Learned estimates of DFT results for real and hypothetical materials (not calculations)

Within ML-r2SCAN meta-GGA, amorphous silicon titanium magnesium oxide (Ti/(Si+Ti+Mg) = 0.39, Mg/(Si+Ti+Mg) = 0.19) (remark: a learned potential made the glass) is found to have a formation energy of -2.96 eV per atom.
Within ML-r2SCAN meta-GGA, a-Al-Y-O (cation ratio Al:Y = 81:19) (remark: a learned potential made the glass) is found to have a formation energy of -3.25 eV per atom.
Within ML-r2SCAN+D3, a-S-Ga (22 at.% Ga, balance S) (remark: a learned potential made the glass) is found to have a formation energy of -0.25 eV per atom.
Within ML-r2SCAN+D3, a-As-Se-S-Ga (26 at.% Se, 21 at.% S and 14 at.% Ga, balance As) (remark: a learned potential made the glass) is found to have a formation energy of -0.20 eV per atom.
Within ML-r2SCAN+D3, a-S-Ge (49 at.% Ge, balance S) (remark: a learned potential made the glass) is found to have a formation energy of -0.19 eV per atom.
amorphous Mg52Ta26Sb22 oxide was studied in ML-r2SCAN meta-GGA (remark: a learned potential made the glass), where its formation energy equals -2.68 eV per atom.
Within ML-r2SCAN meta-GGA, amorphous silicon aluminum oxide (Si$_{0.84}$Al$_{0.16}$O$_{1.92}$) (remark: a learned potential made the glass) is found to have a formation energy of -2.93 eV per atom.
a-Te-Ge-Se-Sb (22 at.% Ge, 14 at.% Se and 7 at.% Sb, balance Te) was studied in ML-r2SCAN+D3 (remark: a learned potential made the glass), where its formation energy equals 0.01 eV per atom.
Within ML-r2SCAN meta-GGA, amorphous strontium aluminum tantalum oxide (Al/(Sr+Al+Ta) = 0.35, Ta/(Sr+Al+Ta) = 0.25) (remark: a learned potential made the glass) is found to have a formation energy of -3.17 eV per atom.
amorphous Sb26Ga20S54 was studied in ML-r2SCAN+D3 (remark: a learned potential made the glass), where its formation energy equals -0.40 eV per atom.
amorphous germanium yttrium scandium oxide (Y/(Ge+Y+Sc) = 0.32, Sc/(Ge+Y+Sc) = 0.16) was studied in ML-r2SCAN meta-GGA (remark: a learned potential made the glass), where its formation energy equals -2.84 eV per atom.
Within ML-r2SCAN+D3, amorphous As31S69 (remark: a learned potential made the glass) is found to have a formation energy of -0.02 eV per atom.
Within ML-r2SCAN meta-GGA, amorphous germanium yttrium oxide (Ge$_{0.87}$Y$_{0.13}$O$_{1.935}$) (remark: a learned potential made the glass) is found to have a formation energy of -2.27 eV per atom.
amorphous silicon yttrium tantalum oxide (Y/(Si+Y+Ta) = 0.34, Ta/(Si+Y+Ta) = 0.07) was studied in ML-r2SCAN meta-GGA (remark: a learned potential made the glass), where its formation energy equals -3.21 eV per atom.
a-SiAlYON (28.7 at.% Si, 8.1 at.% Al, 1.9 at.% Y, 38.6 at.% O and 22.6 at.% N) was studied in ML-r2SCAN meta-GGA (remark: a learned potential made the glass), where its formation energy equals -2.22 eV per atom.
a-Si-As-Sb (35 at.% As and 12 at.% Sb, balance Si) was studied in ML-r2SCAN+D3 (remark: a learned potential made the glass), where its formation energy equals -0.16 eV per atom.
Within ML-r2SCAN meta-GGA, amorphous silicon tantalum oxide (Ta/(Si+Ta) = 0.48) (remark: a learned potential made the glass) is found to have a formation energy of -2.92 eV per atom.
a-Sb-Se-Si (14 at.% Se and 13 at.% Si, balance Sb) was studied in ML-r2SCAN+D3 (remark: a learned potential made the glass), where its formation energy equals 0.02 eV per atom.
amorphous titanium tantalum aluminum oxide (Ta/(Ti+Ta+Al) = 0.38, Al/(Ti+Ta+Al) = 0.08) was studied in ML-r2SCAN meta-GGA (remark: a learned potential made the glass), where its formation energy equals -2.80 eV per atom.
Within ML-r2SCAN+D3, amorphous Ge21Sb28Se51 (remark: a learned potential made the glass) is found to have a formation energy of -0.13 eV per atom.
amorphous Ga10As2Sb5Te83 was studied in ML-r2SCAN+D3 (remark: a learned potential made the glass), where its formation energy equals 0.00 eV per atom.
Within ML-r2SCAN meta-GGA, amorphous Si76Y18La6 oxynitride with 12% N (remark: a learned potential made the glass) is found to have a formation energy of -2.86 eV per atom.
a-Te-Se-Sc (34 at.% Se and 13 at.% Sc, balance Te) was studied in ML-r2SCAN+D3 (remark: a learned potential made the glass), where its formation energy equals -0.22 eV per atom.
amorphous Ta53Al47 oxide was studied in ML-r2SCAN meta-GGA (remark: a learned potential made the glass), where its formation energy equals -3.01 eV per atom.
amorphous Si79Sc13Y8 oxynitride with 33% N was studied in ML-r2SCAN meta-GGA (remark: a learned potential made the glass), where its formation energy equals -2.38 eV per atom.
Within ML-r2SCAN meta-GGA, amorphous silicon yttrium oxide (Si$_{0.83}$Y$_{0.17}$O$_{1.915}$) (remark: a learned potential made the glass) is found to have a formation energy of -3.05 eV per atom.
Within ML-r2SCAN meta-GGA, amorphous Si81Mg12Sr7 oxide (remark: a learned potential made the glass) is found to have a formation energy of -2.95 eV per atom.
Within ML-r2SCAN+D3, a-Te-Ga-Se (22 at.% Ga and 8 at.% Se, balance Te) (remark: a learned potential made the glass) is found to have a formation energy of -0.13 eV per atom.
Ga-Si-Ge amorphous alloy (25 at.% Si and 7 at.% Ge, balance Ga) was studied in ML-r2SCAN+D3 (remark: a learned potential made the glass), where its formation energy equals -0.48 eV per atom.
Within ML-r2SCAN meta-GGA, amorphous Si63Al37 oxynitride with 40% N (remark: a learned potential made the glass) is found to have a formation energy of -2.16 eV per atom.
amorphous Al60Si33Sc7 oxide was studied in ML-r2SCAN meta-GGA (remark: a learned potential made the glass), where its formation energy equals -3.09 eV per atom.
a-Se-S-Sb-Si (24 at.% S, 23 at.% Sb and 10 at.% Si, balance Se) was studied in ML-r2SCAN+D3 (remark: a learned potential made the glass), where its formation energy equals -0.27 eV per atom.